These calculated values have been blurred a little, so none is exact

HfZrO4 (space group Pc), Mg on Hf's site next to Ta on Hf's site, an ordered alloy / approximate HSE06 hybrid DFT / (1-/2-) defect level above the top of the valence band: 4.95 eV
4H-carborundum, boron atom occupying a carbon lattice site next to a phosphorus atom occupying a carbon lattice site (B_C–P_C) / approximate HSE06 hybrid DFT / E_bind (neutral pair from neutral constituents, isolated defects minus complex): 2.99 eV
magnesium monoxide (space group #225), gallium atom occupying a magnesium lattice site next to a nitrogen atom occupying an oxygen lattice site (Ga_Mg–N_O) / approximate HSE06 hybrid DFT / (1+/0) defect level above the top of the valence band: 0.76 eV
rhombohedral lithium metatantalate, interstitial phosphorus (Pᵢ) diffusion, charge state +5 / approximate HSE06 hybrid DFT (remark: In r2SCAN a form with the displaced host atom further from the guest, or the host further rearranged, lies up to 1.1 eV below the lowest compact form; The lowest form's or the saddle's largest moves, in the smaller cell and then in HSE06, add up to over 0.8 Å, so HSE06's value is less sure) / migration energy (E_m) for three-dimensional transport: 2.81 eV
corundum aluminum(III) oxide, vacancy-assisted diffusion of substitutional hafnium on aluminum sites, charge state -2 / approximate HSE06 hybrid DFT / migration barrier in the (0 0 1) plane: 2.51 eV
beta-Si3N4 (space group P63/m), Al on Si's site next to B on Si's site / approximate HSE06 hybrid DFT (remark: the host may rearrange around Al_Si–B_Si(+1)) / E_bind (Al_Si[0] + B_Si[0] + h⁺ -> (Al_Si-B_Si)[1+], isolated defects minus complex): 0.69 eV
cubic zinc monoselenide, aluminum atom occupying a zinc lattice site next to a selenium vacancy (Al_Zn–V_Se) / approximate HSE06 hybrid DFT / E_bind (E_F at midgap, isolated defects minus complex): -0.2 eV
diamond cubic elemental silicon, substitutional aluminum next to hydrogen at an interstitial site (Al_Si–Hᵢ) / approximate HSE06 hybrid DFT / E_bind (E_F at the VBM, isolated defects minus complex): 0.99 eV
monoclinic HfO2 (space group P21/c), Si on Hf's site next to interstitial Cu / approximate HSE06 hybrid DFT / (1+/0) defect level above the top of the valence band: 3.97 eV
bixbyite yttrium sesquioxide, vacancy-assisted diffusion of substitutional titanium on yttrium sites, charge state -2 / approximate r2SCAN meta-GGA / migration energy (E_m) for three-dimensional transport: 2.86 eV
bixbyite diindium trioxide, tin atom occupying an indium lattice site next to an oxygen vacancy (Sn_In–V_O) / approximate HSE06 hybrid DFT / E_bind (neutral pair from neutral constituents, isolated defects minus complex): -0.3 eV
monoclinic ZrO2 (space group P21/c), Ta on Zr's site next to interstitial H / approximate HSE06 hybrid DFT / (2+/0) defect level above the top of the valence band: 3.99 eV
zinc-blende gallium monoarsenide, boron atom occupying a gallium lattice site next to a magnesium atom occupying a gallium lattice site (B_Ga–Mg_Ga) / approximate HSE06 hybrid DFT / E_bind (B_Ga[0] + Mg_Ga[1-] -> (B_Ga-Mg_Ga)[1-], isolated defects minus complex): -0.44 eV
zinc-blende ZnTe, interstitial tin (Snᵢ) diffusion, charge state +2 / approximate r2SCAN meta-GGA / migration energy (E_m) for three-dimensional transport: 1.07 eV
2H-WS2 (space group P63/mmc), Cl on S's site next to a vacancy of W / approximate HSE06 hybrid DFT / E_bind (Cl_S[1+] + V_W[1-] -> (Cl_S-V_W)[0], isolated defects minus complex): 1.67 eV
2H-aluminium nitride, calcium atom occupying an aluminum lattice site next to an oxygen atom occupying a nitrogen lattice site (Ca_Al–O_N) / approximate HSE06 hybrid DFT (remark: at or just beyond a band edge in HSE06) / (0/2-) defect level above the top of the valence band: 5.54 eV
β-gallium sesquioxide, silicon atom occupying a gallium lattice site next to a zirconium atom occupying a gallium lattice site (Si_Ga–Zr_Ga) / approximate HSE06 hybrid DFT / E_bind (Si_Ga[1+] + Zr_Ga[1+] -> (Si_Ga-Zr_Ga)[2+], isolated defects minus complex): -0.11 eV
ordered crystalline indium gallium zinc oxide, interstitial titanium (Tiᵢ) diffusion, charge state +4 / approximate r2SCAN meta-GGA (remark: In r2SCAN a form with the displaced host atom further from the guest, or the host further rearranged, lies up to 0.9 eV below the lowest compact form) / migration energy barrier along the [0 1 0] direction: 1.52 eV
BN (space group F-43m), Cl migration by the interstitial mechanism, zinc-blende, charge +1 / approximate HSE06 hybrid DFT / migration energy (E_m) for three-dimensional transport: 2.52 eV
wurtzite gallium mononitride, vacancy-assisted diffusion of substitutional lanthanum on gallium sites, charge state -3 / approximate HSE06 hybrid DFT / migration barrier in the (0 0 1) plane: 2.77 eV
wurtzite zinc monoxide (space group #186), nitrogen atom occupying an oxygen lattice site next to hydrogen at an interstitial site (N_O–Hᵢ) / approximate HSE06 hybrid DFT (remark: N_O–H_i(+4) may not be converged) / (4+/1+) defect level above the top of the valence band: -0.09 eV
hexagonal La2O3 (space group P-3m1), Hf on La's site next to Sr on La's site / approximate HSE06 hybrid DFT / E_bind (E_F at the CBM, isolated defects minus complex): 0.15 eV
zinc-blende gallium(III) antimonide, vacancy-assisted diffusion of substitutional magnesium on gallium sites, charge state -4 / approximate r2SCAN meta-GGA (remark: The guest and the vacancy have formal charges of one sign, so they may repel, and be kept together only by the definition; In r2SCAN a form with the empty site further from the guest, or the host further rearranged, lies up to 0.1 eV below the lowest compact form; The r2SCAN search in 128 sites also met a path whose top is at only about 1.6 eV) / migration energy (E_m) for three-dimensional transport: 2.04 eV
WSe2 (space group P63/mmc), Co migration by the interstitial mechanism, bulk 2H, charge +1, unpaired electrons: 2 / approximate r2SCAN meta-GGA / migration barrier in the (0 0 1) plane: 0.77 eV